Estimates, from a fitted model

Short answer: ML-estimated fundamental band gap of Tl0.8Rb1.2TeI6 is 1.35 eV.

The ML-estimated Debye θ of Al6ScCo3Ni9Ag lies near 462 K.